compound & symmetry & case & method & remark & (0/-) acceptor level above the valence band [eV] \\
\hline
V$_2$O$_5$ & Pnma & $\mathrm{Si_{V}}$ center & ML-HSE06 hybrid DFT & further charges may be stable & 2.05 \\
Ca2(CN2)F2 & P-3m1 & interstitial Ca & ML-HSE06 hybrid DFT & further charges may be stable & 4.68 \\
InAl4As5 & Imm2 & Au on In's site & ML-r2SCAN+rVV10 with HSE06 band edges & further charges may be stable & 0.71 \\
LiAsTe$_2$ & R-3 & $\mathrm{V_{As}}$ center & ML-r2SCAN with HSE06 band edges & further charges may be stable & 0.53 \\
LiDyS$_2$ & R-3m & $\mathrm{V_{Li}}$ center & ML-HSE06 hybrid DFT & further charges may be stable; 4f levels left out & 0.16 \\
K$_2$Ca$_2$MgBi$_2$P & P-1 & $\mathrm{V_{Mg}}$ center & ML-r2SCAN with HSE06 band edges & further charges may be stable & 0.32 \\
Si$_2$S$_3$ & Pnma & $\mathrm{N_{S}}$ center & ML-r2SCAN+rVV10 with HSE06 band edges & further charges may be stable & 0.36 \\
In$_2$Si$_2$S$_7$ & R3m & $\mathrm{S_{In}}$ center & ML-r2SCAN+rVV10 with HSE06 band edges & further charges may be stable & 1.10 \\
Zn3Mo2O9 & P21/m & Ni on Zn's site & ML-HSE06 hybrid DFT & further charges may be stable & 4.06 \\
CaAg$_2$SnS$_4$ & P3$_1$21 & $\mathrm{Sb_{Sn}}$ center & ML-HSE06 hybrid DFT & further charges may be stable & 1.32 \\
BaZn(CO$_3$)$_2$ & P321 & $\mathrm{O_{i}}$ center & ML-r2SCAN with HSE06 band edges & further charges may be stable & 2.28 \\
Mg$_3$SbN & R-3m & $\mathrm{Al_{Sb}}$ center & ML-r2SCAN with HSE06 band edges & further charges may be stable & 0.43 \\
Cu$_2$ZnSnSe$_4$ & I-4 & $\mathrm{V_{Cu}}$ center & ML-HSE06 hybrid DFT & further charges may be stable & 0.03 \\
Ag$_2$CdGeTe$_3$S & Cm & $\mathrm{V_{Cd}}$ center & ML-DD-RSH-CAM & further charges may be stable & 0.10 \\
Ba$_2$Y(CO$_3$)$_2$F$_3$ & Pbcn & $\mathrm{Mg_{Y}}$ center & ML-HSE06 hybrid DFT & further charges may be stable & 1.03 \\
tetragonal ZnCu2GeS4 & I-42m, #121 & Cu vacancy (V_{Cu}) & ML-HSE06 hybrid DFT & further charges may be stable & 0.08 \\